Values estimated by a neural network for known or invented materials:

ML-HSE06 run on Sr3Ga3Sn2NbO14 in P321 finished: formation energy = -2.4 eV per atom
ML-r²SCAN run on La4Ce4Br10ClF in C2/m finished: formation energy = -2.0 eV per atom
ML-r²SCAN run on Hf3In4RuO16 in Cmmm finished: formation energy = -2.3 eV per atom
ML-r²SCAN run on Ba2Au4Ge5 in Fmmm finished: formation energy = -0.4 eV per atom
ML-r²SCAN+rVV10 run on Tl4TiO3S in P21/m finished: formation energy = -1.5 eV per atom
ML-r²SCAN run on In2HfO5 in P21/c finished: formation energy = -2.5 eV per atom
ML-r²SCAN run on TbSc2GeB6Pd2 in Pbam finished: formation energy = -0.8 eV per atom
ML-r²SCAN run on NaLi3Cr3Ga3Te6S5 in I-42d finished: formation energy = -0.8 eV per atom